Estimates for ideal, clean interfaces

FeNi3(100) on top of ZrGe(001)
functional: ML-r²SCAN+rVV10
work of separation: 3.26 J/m²

Nb2Se3(10-1) on top of SnO2(110)
functional: ML-r²SCAN+rVV10
remark: this method failed a lab check: work of separation
work of separation: 0.59 J/m²